Surrogate-model predictions for possibly hypothetical materials (not first-principles results)

We ran ML-r2SCAN on a-InGeGaBO$_x$ (In:Ge:Ga:B = 62:24:8:6) (remark: a learned potential made the glass) and found that its DC dielectric constant is 13.3.

We ran ML-r2SCAN on amorphous Te68Si23Ti9 oxide (remark: a learned potential made the glass) and found that its DC dielectric constant is 16.4.

We ran ML-r2SCAN on amorphous B51Ir49 oxide (remark: a learned potential made the glass) and found that its DC dielectric constant is 8.8.

We ran ML-r2SCAN on amorphous titanium hafnium oxide (Hf/(Ti+Hf) = 0.47) (remark: a learned potential made the glass) and found that its DC dielectric constant is 24.1.

We ran ML-r2SCAN on amorphous Si66B28Ge6 oxide (remark: a learned potential made the glass) and found that its DC dielectric constant is 3.75.

When amorphous Si63Al37 oxynitride with 68% N is calculated with ML-r2SCAN (remark: a learned potential made the glass), the DC dielectric constant is 8.6.

When a-As–Se–S (12 at.% As, 59 at.% Se and 29 at.% S) is calculated with ML-r2SCAN (remark: a learned potential made the glass), the DC dielectric constant is 7.46.

When a-InSnGaAlO$_x$ (In:Sn:Ga:Al = 48:32:11:9) is calculated with ML-r2SCAN (remark: a learned potential made the glass), the DC dielectric constant is 14.7.